Rough figures, taken from calculations and perturbed at random

approximate HSE run on polar orthorhombic HfO2 (space group Pca2_1), complex formed by a N substitutional on O and a Si substitutional on Hf (N_O–Si_Hf) (remark: some electrons of N_O–Si_Hf(-2) may be the host's own) finished: binding energy (positive if they attract) (N_O(-1) + Si_Hf(-1) → N_O–Si_Hf(-2)) = 0.11 eV
approximate HSE run on Si, complex formed by substitutional Al and a single vacancy (Al_Si–V_Si) finished: transition level above valence band (+1/0) = 0.34 eV
approximate HSE run on 4H-SiC, complex formed by an As substitutional on Si and an O interstitial (As_Si–O_i) finished: binding energy (positive if they attract) (between neutral defects) = 0.28 eV